Predictions of a model fitted to DFT for possibly hypothetical materials:

When AgLu(CO3)2 [R-3] is calculated with ML-r2SCAN+SOC, the coefficient α of the linear-in-k spin splitting in the conduction band is 0.0000 eV Å.

When NaLiZnSe2 [P3m1] is calculated with ML-r2SCAN+SOC, the coefficient α of the linear-in-k spin splitting in the conduction band is 0.0994 eV Å.

When TlAg2SbF6 [R-3] is calculated with ML-r2SCAN+SOC, the coefficient α of the linear-in-k spin splitting in the conduction band is 0.0000 eV Å.

We ran ML-r2SCAN+SOC on K6Li3Ge2B3N7 [C2/m] and found that its coefficient α of the linear-in-k spin splitting in the conduction band is 0.0000 eV Å.

When Cs2BiIO6 [P21/c] is calculated with ML-r2SCAN+SOC, the coefficient α of the linear-in-k spin splitting in the conduction band is 0.0000 eV Å.

When Na2BaPH [Cmcm] is calculated with ML-r2SCAN+SOC, the coefficient α of the linear-in-k spin splitting in the conduction band is 0.0000 eV Å.

When Cs2PtO(P2O7) [Pnma] is calculated with ML-r2SCAN+SOC, the coefficient α of the linear-in-k spin splitting in the conduction band is 0.0000 eV Å.

When K3Rb2NaPb3I18 [Cmcm] is calculated with ML-r2SCAN+SOC, the coefficient α of the linear-in-k spin splitting in the conduction band is 0.0000 eV Å.

When Lu3TaO7 [Cmcm] is calculated with ML-r2SCAN+SOC, the coefficient α of the linear-in-k spin splitting in the conduction band is 0.0000 eV Å.

When La3NiGaS7 [P63] is calculated with ML-r2SCAN+SOC, the coefficient α of the linear-in-k spin splitting in the conduction band is 0.0746 eV Å.

When Ca2MgCrN4 [Pmmn] is calculated with ML-r2SCAN+SOC, the coefficient α of the linear-in-k spin splitting in the conduction band is 0.0000 eV Å.

When La6BiRhBr4Cl4O8 [Amm2] is calculated with ML-r2SCAN+SOC, the coefficient α of the linear-in-k spin splitting in the conduction band is 0.2399 eV Å.

We ran ML-r2SCAN+SOC on S8H6F3N5O2 [P21] and found that its coefficient α of the linear-in-k spin splitting in the conduction band is 0.0557 eV Å.

When Cs4Ta2Si3H18 [P1] is calculated with ML-r2SCAN+SOC, the coefficient α of the linear-in-k spin splitting in the conduction band is 0.1508 eV Å.

We ran ML-r2SCAN+SOC on Ag2HgSnSe3S [Cm] and found that its coefficient α of the linear-in-k spin splitting in the conduction band is 0.8263 eV Å.

When NaPbAlF6 [P-31c] is calculated with ML-r2SCAN+SOC, the coefficient α of the linear-in-k spin splitting in the conduction band is 0.0000 eV Å.

We ran ML-r2SCAN+SOC on BaAg2SiS3Se [Cm] and found that its coefficient α of the linear-in-k spin splitting in the conduction band is 0.0554 eV Å.

When vanadium dioxide fluoride [Pbcn] is calculated with ML-r2SCAN+SOC, the coefficient α of the linear-in-k spin splitting in the conduction band is 0.0000 eV Å.

We ran ML-r2SCAN+SOC on CaAgSeF [P4/nmm] and found that its coefficient α of the linear-in-k spin splitting in the conduction band is 0.0000 eV Å.

We ran ML-r2SCAN+SOC on In2MnBr4Cl2 [C2/m] and found that its coefficient α of the linear-in-k spin splitting in the conduction band is 0.0000 eV Å.

We ran ML-r2SCAN+SOC on Mg4Zr10As2O29 [P-1] and found that its coefficient α of the linear-in-k spin splitting in the conduction band is 0.0000 eV Å.

We ran ML-r2SCAN+SOC on RbBa2CuO4 [P4/mmm] and found that its coefficient α of the linear-in-k spin splitting in the conduction band is 0.0000 eV Å.

When MgAl4S7 [P1] is calculated with ML-r2SCAN+SOC, the coefficient α of the linear-in-k spin splitting in the conduction band is 0.0562 eV Å.

When Mg8CaN6 [P3m1] is calculated with ML-r2SCAN+SOC, the coefficient α of the linear-in-k spin splitting in the conduction band is 0.0134 eV Å.

When Ba3Sr2CaS6 [C2/m] is calculated with ML-r2SCAN+SOC, the coefficient α of the linear-in-k spin splitting in the conduction band is 0.0000 eV Å.

We ran ML-r2SCAN+SOC on BaSr9As4N4 [Pm] and found that its coefficient α of the linear-in-k spin splitting in the conduction band is 0.0801 eV Å.

When NaBi3O2(VO4)2 [P1] is calculated with ML-r2SCAN+SOC, the coefficient α of the linear-in-k spin splitting in the conduction band is 0.5920 eV Å.

When RaRh2(P2O7)2 [P-1] is calculated with ML-r2SCAN+SOC, the coefficient α of the linear-in-k spin splitting in the conduction band is 0.0000 eV Å.

We ran ML-r2SCAN+SOC on Rb4SnHgI6Cl2 [Immm] and found that its coefficient α of the linear-in-k spin splitting in the conduction band is 0.0000 eV Å.

We ran ML-r2SCAN+SOC on Li2Ba3TiS6 [C2/m] and found that its coefficient α of the linear-in-k spin splitting in the conduction band is 0.0000 eV Å.

When CsCaAsO4 [Pnma] is calculated with ML-r2SCAN+SOC, the coefficient α of the linear-in-k spin splitting in the conduction band is 0.0000 eV Å.

We ran ML-r2SCAN+SOC on Ag2TeBr6 [P-31m] and found that its coefficient α of the linear-in-k spin splitting in the conduction band is 0.0000 eV Å.